formula & space group & theory & interband ε2 (3 eV) \\
\hline
Nb9Cu2Ir2Pt3 & P-62m, No. 189 & ML-r2SCAN & 20.1 \\
Hf9Be14Al5B2 & Cm & ML-r2SCAN & 14.1 \\
Mg3Ru2NiSn3 & P-62m, No. 189 & ML-r2SCAN & 13.9 \\
BaIr2Bi2 & P4/nmm, No. 129 & ML-r2SCAN & 9.1 \\
Gd2PtAl & Pmm2, No. 25 & ML-r2SCAN & 10.3 \\
Pt5TlSi & P4/mmm, No. 123 & ML-r2SCAN & 13.8 \\
Y3Au3Fe8 & C2/m, No. 12 & ML-r2SCAN & 12.7 \\
Y3Ag6Ga5 & Immm, No. 71 & ML-r2SCAN & 10.2 \\